Predictions of a model fitted to DFT

According to ML-r2SCAN, orthorhombic AuGaHfS$_{4}$ (space group Fdd2) has an estimated least direct gap of 1.3 eV. According to ML-r2SCAN, cubic Cs$_{8}$Ga$_{5}$H$_{15}$ (space group Fd$\bar{3}$) has an estimated least direct gap of 3.1 eV. At the ML-PBEsol level, orthorhombic Lu$_{3}$AuO$_{6}$ (space group Cmmm) shows an estimated least direct gap of 1.6 eV. According to ML-HSE06, trigonal beryllium selenide (space group P$\bar{3}$m1) has an estimated least direct gap of 4.7 eV. According to ML-r2SCAN, rhombohedral KBi$_{2}$PdO$_{6}$ (space group R3) has an estimated least direct gap of 0.6 eV. According to ML-PBE0, tetragonal CaTh(AsO$_{4}$)$_{2}$ (space group I$\bar{4}$) has an estimated least direct gap of 6.9 eV. At the ML-r2SCAN+rVV10 level, rhombohedral Cs$_{3}$Lu$_{2}$Cl$_{9}$ (space group R$\bar{3}$c) shows an estimated least direct gap of 5.5 eV. At the ML-r2SCAN+U+rVV10 level, GaTi2O5 (space group C2/m) shows an estimated least direct gap of 0.9 eV. At the ML-r2SCAN level, tetragonal Mg$_{3}$Ga$_{6}$As$_{8}$ (space group P$\bar{4}$2m) shows an estimated least direct gap of 0.8 eV. At the ML-HSE06 level, hexagonal sodium fluoride (space group P6$_{3}$/mmc) shows an estimated least direct gap of 8.0 eV. According to ML-HSE06, monoclinic Na$_{9}$Ag$_{3}$N$_{4}$ (space group P2/m) has an estimated least direct gap of 1.1 eV. According to ML-r2SCAN+rVV10, K2SnAs2S6 (space group P-3) has an estimated least direct gap of 1.6 eV. According to ML-HSE06, triclinic Cs$_{8}$CrO$_{5}$(N$_{3}$)$_{3}$F (space group P1) has an estimated least direct gap of 1.8 eV. At the ML-HSE06 level, orthorhombic Ca$_{2}$HfH$_{8}$ (space group Imm2) shows an estimated least direct gap of 3.6 eV. According to ML-r2SCAN, triclinic KNd(SO$_{4}$)$_{2}$ (space group P$\bar{1}$) (remark: 4f levels left out) has an estimated least direct gap of 6.3 eV. According to ML-HSE06, trigonal CeMgI$_{6}$ (space group P$\bar{3}$1m) has an estimated least direct gap of 1.7 eV. According to ML-r2SCAN+U+rVV10, orthorhombic MnGa$_{4}$GeI$_{8}$Cl$_{8}$ (space group Pmn2$_{1}$) has an estimated least direct gap of 2.7 eV. At the ML-GW (G0W0@r2SCAN) level, monoclinic CaBiO$_{3}$ (space group P2$_{1}$/c) shows an estimated least direct gap of 2.5 eV. According to ML-r2SCAN, RbSrAlF6 (space group P-31c) has an estimated least direct gap of 7.5 eV. At the ML-r2SCAN level, α-lithium orthoborate shows an estimated least direct gap of 6.3 eV. At the ML-HSE06 level, Ag4CaHg3Br12 (space group Im-3) shows an estimated least direct gap of 2.0 eV. According to ML-HSE06, tetragonal Ce$_{2}$PoO$_{4}$Te (space group P4/mmm) has an estimated least direct gap of 1.0 eV. According to ML-HSE06, rhombohedral MgPb$_{4}$Se$_{5}$ (space group R$\bar{3}$m) has an estimated least direct gap of 0.8 eV. At the ML-HSE06 level, Sr14H20C9N10O16 (space group Cmcm) shows an estimated least direct gap of 5.1 eV. According to ML-r2SCAN+U+rVV10, NiHgGe2O6 (space group C2/c) has an estimated least direct gap of 1.8 eV. At the ML-HSE06 level, orthorhombic Si$_{7}$H$_{3}$F$_{3}$S$_{2}$ (space group Pnma) shows an estimated least direct gap of 2.8 eV. At the ML-HSE06 level, monoclinic AlS$_{2}$F$_{3}$ (space group C2/c) shows an estimated least direct gap of 3.0 eV. At the ML-HSE06 level, triclinic RbNaAu$_{2}$Cl$_{7}$ (space group P$\bar{1}$) shows an estimated least direct gap of 1.3 eV. At the ML-r2SCAN0 level, trigonal aluminum tantalate (space group P3$_{1}$21) shows an estimated least direct gap of 8.2 eV. According to ML-r2SCAN+U, trigonal Mg$_{4}$P$_{2}$O$_{9}$ (space group P$\bar{3}$c1) has an estimated least direct gap of 6.1 eV. At the ML-HSE06 level, hexagonal P$_{6}$H$_{29}$C$_{10}$N$_{7}$O$_{11}$ (space group P6$_{3}$) shows an estimated least direct gap of 6.5 eV. According to ML-r2SCAN, Cs4CaF6 (space group R-3c) has an estimated least direct gap of 6.6 eV.